Output of a DFT surrogate for real and hypothetical materials.

Compound & Theory & Remark & Unrelaxed W$_{ad}$ [J/m2] \\
\hline
AuCu on amorphous ZrO2 & ML-r2SCAN meta-GGA & a learned potential made the glass & 0.87 \\